According to ML-r²SCAN, HfNb2Ru3 (space group P-3m1) has a 650 nm reflectance of 50.5 %.

At the ML-r2SCAN+rVV10 level, AgInHfS4 (space group P4_122, tetragonal) shows a phonon contribution to the Helmholtz free energy (T = 600 K) of -156 meV atom⁻¹.